non-crystalline germanium-sulfur (24 at.% Ge and 76 at.% S) / an ML model of a learned potential / density 2.3 g/cm³
CsNb3O6(TeO3)2 (#57) / ML-r2SCAN / hole mass 6 m_e